Machine-learning estimates, not calculations

{"compound": "Pnma Li3PO4(100) on P-3m1 SrMg2Bi2(10-11)", "method": "ML-r2SCAN+rVV10", "work of separation [J/m²]": 0.6}
{"compound": "C15 ScNi2(100)/monoclinic titanium trisulfide (001) junction", "method": "ML-r2SCAN+rVV10", "remark": "this method failed a lab check: work of separation", "work of separation [J/m²]": 3.7}
{"compound": "Fm-3m ThN(111) on R-3c AlF3(0001)", "method": "ML-r2SCAN+rVV10", "remark": "this method failed a lab check: work of separation", "work of separation [J/m²]": 1.9}
{"compound": "B2 TiRe(111)/orthorhombic AlGaN2(100) [wurtzite (11-20)] junction", "method": "ML-r2SCAN+rVV10", "remark": "this method failed a lab check: work of separation", "work of separation [J/m²]": 3.5}
{"compound": "cubic ytterbium(110)/cubic lithium selenide (111) junction", "method": "ML-r2SCAN+rVV10", "remark": "this method failed a lab check: work of separation", "work of separation [J/m²]": 0.6}
{"compound": "B2 ErMg(110)/zinc-blende zinc telluride (110) junction", "method": "ML-r2SCAN+rVV10", "remark": "this method failed a lab check: work of separation", "work of separation [J/m²]": 1.6}
{"compound": "orthorhombic YGe(111)/tetragonal titanium aluminide (001) junction", "method": "ML-r2SCAN+rVV10", "work of separation [J/m²]": 3.4}
{"compound": "tetragonal Zr3GeO8(001)/cubic lutetium titanate (100) junction", "method": "ML-r2SCAN+rVV10", "work of separation [J/m²]": 1.9}
{"compound": "tetragonal Ta4N5(001)/cubic iron(111) junction", "method": "ML-r2SCAN+rVV10", "work of separation [J/m²]": 2.9}
{"compound": "bcc tungsten(100)/silicon carbide (110) (F-43m) junction", "method": "ML-r2SCAN+rVV10", "remark": "this method failed a lab check: work of separation", "work of separation [J/m²]": 4.5}
{"compound": "cubic cobalt aluminide (110)/tetragonal krypton difluoride (101) junction", "method": "ML-r2SCAN+rVV10", "remark": "this method failed a lab check: work of separation", "work of separation [J/m²]": 5.2}
{"compound": "hexagonal LaCu2(0001)/rock-salt gadolinium antimonide (100) junction", "method": "ML-r2SCAN+rVV10", "work of separation [J/m²]": 1.9}
{"compound": "tetragonal BaAu2O4(100)/hexagonal molybdenum ditelluride (0001) junction", "method": "ML-r2SCAN+rVV10", "work of separation [J/m²]": 0.6}
{"compound": "P42/mnm RuO2(100) on P6222 CrSi2(10-10)", "method": "ML-r2SCAN+rVV10", "remark": "this method failed a lab check: work of separation", "work of separation [J/m²]": 4}
{"compound": "hexagonal zirconium(0001)/antifluorite dirhodium phosphide (111) junction", "method": "ML-r2SCAN+rVV10", "work of separation [J/m²]": 4.1}
{"compound": "orthorhombic Ru5Si3(010)/cubic yttrium phosphide (100) junction", "method": "ML-r2SCAN+rVV10", "work of separation [J/m²]": 2.5}
{"compound": "interface between hafnium(0001) and lanthanum hexaboride (111)", "method": "ML-r2SCAN+rVV10", "remark": "this method has passed no lab check, and failed one on pairs that react", "work of separation [J/m²]": 3.1}
{"compound": "γ′-Cu3Al(001)/orthorhombic Sr2PdO3(001) junction", "method": "ML-r2SCAN+rVV10", "remark": "this method failed a lab check: work of separation", "work of separation [J/m²]": 1.7}
{"compound": "A15 Nb3Au(100)/rhombohedral bismuth(01-12) junction", "method": "ML-r2SCAN+rVV10", "work of separation [J/m²]": 2.4}
{"compound": "rock-salt terbium monotelluride (100)/rhombohedral NaRhO2(10-14) junction", "method": "ML-r2SCAN+rVV10", "remark": "this method failed a lab check: work of separation", "work of separation [J/m²]": 1.6}
{"compound": "hexagonal tungsten disulfide (0001)/monoclinic barium bismuthate (001) junction", "method": "ML-r2SCAN+rVV10", "work of separation [J/m²]": 0.3}
{"compound": "orthorhombic vanadium monoboride (010)/wurtz-stannite copper zinc silicon sulfide (010) junction", "method": "ML-r2SCAN+rVV10", "remark": "this method failed a lab check: work of separation", "work of separation [J/m²]": 2}
{"compound": "P63/mmc WS2(0001) on Fm-3m CsF(100)", "method": "ML-r2SCAN+rVV10", "work of separation [J/m²]": 0.3}
{"compound": "orthorhombic Ca3VN3(010)/rhombohedral zinc metatitanate (0001) junction", "method": "ML-r2SCAN+rVV10", "work of separation [J/m²]": 2}
{"compound": "P21/m TaSe3(10-1) on P-3m1 Pr2O2Se(0001)", "method": "ML-r2SCAN+rVV10", "remark": "this method failed a lab check: work of separation", "work of separation [J/m²]": 0.5}
{"compound": "tetragonal molybdenum disilicide (110)/α-Ga(001) junction", "method": "ML-r2SCAN+rVV10", "work of separation [J/m²]": 2.3}
{"compound": "tetragonal tin(110)/tetragonal niobium phosphide (101) junction", "method": "ML-r2SCAN+rVV10", "work of separation [J/m²]": 1.9}
{"compound": "interface between rhodium(001) and nickel germanide (011)", "method": "ML-r2SCAN+rVV10", "remark": "this method has passed no lab check, and failed one on pairs that react", "work of separation [J/m²]": 3.7}
{"compound": "orthorhombic ZrPtGe(101)/trigonal tantalum hemicarbide (10-10) junction", "method": "ML-r2SCAN+rVV10", "work of separation [J/m²]": 4.3}
{"compound": "trigonal Ti3O(0001)/trigonal titanium ditelluride (0001) junction", "method": "ML-r2SCAN+rVV10", "work of separation [J/m²]": 2.1}
{"compound": "hexagonal ruthenium(10-10)/tetragonal bismuth oxytelluride (112) junction", "method": "ML-r2SCAN+rVV10", "remark": "this method failed a lab check: work of separation", "work of separation [J/m²]": 1.9}
{"compound": "fcc gold(111)/tetragonal KAgO(110) junction", "method": "ML-r2SCAN+rVV10", "remark": "this method failed a lab check: work of separation", "work of separation [J/m²]": 0.7}